Estimates, from a fitted model

# ML-estimated band gap [electronvolts]
BeMg2Te2.1Se0.9 is 3.32
Tm1.2Y0.8CdTe4 is 1.14
Cd0.1Bi2Fe0.9Se4 is 0.38
Bi3 I1 In2 S7 is 1.56
RbTbTe2 [R-3m] is 2.25
LiCd2AlTe4 is 2.21
Cl2 Cu3 S2 is 1.50
O11 Y2 Zr4 is 4.96
Li2Si2Hg3O8 is 3.58
Ba0.205Eu0.793Ti1.1O2.9 is 1.10
Zn1.007Te0.756Se0.189Sb0.049 [F-43m] is 2.01
Mn1 Se4 Sn1 Tl2 is 1.16
Fe0.7Ni0.3Se is 0.63
Ga1 Ge1 S4 Tl1 is 2.71
In8S0.66Te14.34 [C2/c] is 0.96
AgIn0.91Sn0.09O2 is 3.00
KIn3S5 is 2.41
Ba3 Br1 O8 Se3 is 4.35
Fe1 Gd2 Mo1 O9 Ti1 is 1.57
K0.75Tl0.25F is 5.89
Mn1 O1 P1 Y1 is 0.88
BaHgSi0.01Ge0.99Se4 is 2.46
TiS0.8Se1.2 is 0.32
Er0.2Ho0.8BiW2O9 is 3.30